Compound & Space group & System & Functional & Result \\
\hline
Mg$_2$NbLuO$_6$ (magnesium niobium lutetium oxide) & R3 & 300 K & ML-r2SCAN+U & lattice heat conductivity 6.5 W m⁻¹ K⁻¹ \\
CaAu6Al5 & C2/m & - & ML-r²SCAN & crystal binding energy relative to isolated atoms 3.86 eV atom⁻¹ \\
Ca$_3$Ga$_4$Fe$_3$Cu$_2$Pt$_4$ & P1 & - & ML-r²SCAN & real part ε$_1$ of the complex permittivity for 633 nm light -5.6 \\
intermetallic NbZr$_3$Ru$_4$ & R-3m & - & ML-r²SCAN & stiffness matrix element C$_{44}$ 77.7 GPa \\
intermetallic Zr$_6$AgGa$_5$ & Immm & - & ML-r²SCAN & ρλ product along the best axis 13.9 ×10⁻¹⁶ Ω m² \\
(C$_3$AsN$_3$F$_8$)$_3$(C$_3$AsN$_3$ClF$_7$) & P1 & - & ML-rev-vdW-DF2 & estimated lowest direct bandgap 3.64 eV \\
Y3Ag3Au2 & P-62m & - & ML-r²SCAN & stiffness matrix element C$_{33}$ 103 GPa \\
gadolinium gallium garnet & Ia-3d & - & ML-r²SCAN & energy separation between the two highest valence bands 0.000 eV \\